ML-DFT-r2SCAN predicts that ZnSiNi16 [I4/mmm, No. 139] has a bulk elastic modulus of 213 GPa.
ML-DFT-HSE06 gives H at an interstitial site in silver platinum sulfide (AgPtS2) [P2/m, No. 10] (remark: further charges may be stable) an acceptor level (0/-1) above Ev of 1.02 eV.
ML-r²SCAN+rVV10 predicts that cesium uranium titanium sulfide (Cs2U2TiS6) [C2/m, No. 12] has an intraband plasma frequency of 0.55 eV.
ML-DFT-r2SCAN gives the (010) surface of VMnAs2 [Pnnm] an E_ads of H2O (r2SCAN) of -0.68 eV.
ML-DFT-PBEsol predicts that Ru3Ni5 intermetallic [P4/mmm, No. 123] has a ρ(300 K) of 13.2 micro-ohm cm.
ML-DFT-r2SCAN gives the (211) face of tin zinc oxide (SnZnO3) [Fd-3m, No. 227] a surface formation energy of 1.38 J/m^2.
ML-r²SCAN+U gives lead iron plutonium oxide (PbFePuO6) [P-31c, No. 163] (at 300 K) a phonon thermal conductivity of the isotopically pure crystal of 2.68 W/m·K.
ML-r²SCAN+rVV10 predicts that a-(PbO)0.63(MgO)0.37 (remark: a learned potential made the glass) has a mass density (ρ) of 7.02 g/cm^3.
ML-r²SCAN+rVV10 predicts that the (010) face of Na3Li3Sc5InSe3S9 [P-1, No. 2] (from the bulk band edges) has an ionisation energy of 5.46 eV.
ML-r²SCAN+rVV10 gives SrSi7O10 [Pc, No. 7] a predicted E_gap of 2.46 eV.
ML-DFT-HSE06 predicts that a S substitutional on O in Ge(SeO3)2 [Pa-3, No. 205] (remark: further charges may be stable) has an acceptor level (0/-1) above Ev of 4.89 eV.
ML-r²SCAN with HSE06 band edges gives a Hg substitutional on Cu in La3CuGeS7 [P63, No. 173] (remark: further charges may be stable) a donor level (+1/0) above Ev of 2.27 eV.